Output of a DFT surrogate for possibly hypothetical materials.

| Crystal | Space group | Case | Functional | Remark | Result |
|---|---|---|---|---|---|
| Ca6AlMoN7 | P21 | N hopping between interstitial positions, ion charge: 2, path: the easiest | ML-r2SCAN on a learned potential's paths | - | activation barrier for hopping 1.12 eV |
| ordered Ta3Se0.5S0.5 | Cm | - | ML-r2SCAN | without LO-TO splitting | top zone-centre optical mode 320 cm^-1 |
| Ta | P63/mmc | dilute Sb solute | ML-r2SCAN | - | ΔH_sol (elemental solute reference) -0.56 eV |
| a-As0.31Sb0.34Se0.35 | - | - | ML-r2SCAN+rVV10 | a learned potential made the glass | density ρ 5.27 g/cm^3 |
| Na3WO3F3 | R3 | - | ML-r2SCAN | - | effective mass of a hole (m*_h) 17.3 m0 |
| LaNi3 deposited on Si(110), with segregated P | - | - | ML-r2SCAN | - | specific interface energy γ_i -1.02 J/m^2 |
| Be2FeV3O11 | R-3 | - | ML-r2SCAN+U | - | effective mass of a hole (m*_h) 9.8 m0 |
| orthorhombic La3TaO7(001) covered by tetragonal BiOBr(001) | - | - | ML-r2SCAN+rVV10 with HSE06 band edges | - | valence band discontinuity ΔE_v (positive if higher in the film) -1.77 eV |